Surrogate-model predictions

3C-SiC, substitutional S on the C sublattice diffusing with a C vacancy in charge state +2 by ML-predicted r2SCAN → migration enthalpy 5 eV
bixbyite Y2O3, nearest-neighbour configuration of the Li_i defect and an interstitial N atom by ML-estimated HSE06 (remark: shallow levels aren't counted) → ε(-1/-2) above the valence band maximum 4.02 eV
cubic GaP, S at a site normally held by P with a single Ga vacancy as its nearest neighbour by estimated HSE06 → binding energy (positive if they attract) (S_P(+1) + v_Ga(0) → S_P–v_Ga(+1)) 0.59 eV
bulk hexagonal BN, nearest-neighbour configuration of the La-on-B substitution and one Al atom in place of a host B atom by ML-estimated HSE06 → binding energy (positive if they attract) (Al_B(-1) + La_B(0) → Al_B–La_B(-1)) 0.86 eV
beta-Ga2O3, Ge in place of one Ga atom paired with Mn in place of one Ga atom by surrogate HSE06 (remark: shallow levels aren't counted) → transition level above valence band (+1/0) 2.35 eV
tetragonal SrTiO3, Ga-on-Sr substitution as a nearest neighbour of Fe occupying one Sr site by ML-predicted HSE06 → Fermi-level-dependent binding energy at mid-gap 0.08 eV
BAs, Nb substituting B and migrating via a B vacancy in the -1 charge state, zinc-blende by estimated r2SCAN → migration enthalpy 3.75 eV
monoclinic HfO2, Te_O-Na_i pair by estimated HSE06 (remark: shallow levels aren't counted) → +7/+5 level relative to the VBM 0.69 eV
α-quartz SiO$_{2}$ (No. 154), vanadium interstitial next to a substitutional As impurity at the O site by ML-predicted hybrid DFT (HSE06) → binding energy (positive if they attract) (As_O(-1) + vanadium_i(+1) → As_O–vanadium_i(0)) 2.29 eV
InGaZnO4 (P2/m), tantalum in place of one indium atom beside silicon replacing a zinc atom, an ordered alloy by ML-estimated HSE06 → neutral complex dissociation energy -0.92 eV
silicon, Al_Si substitution paired with Au on the Si site by ML-HSE06 (remark: shallow levels aren't counted) → CBM-referenced depth of ε(-1/-2) 0.05 eV
HfZrO4 (Pc), N at an O site beside a Ba_Hf substitution, an ordered alloy by estimated HSE06 (remark: shallow levels aren't counted) → -1/-3 level, VBM-referenced 2.8 eV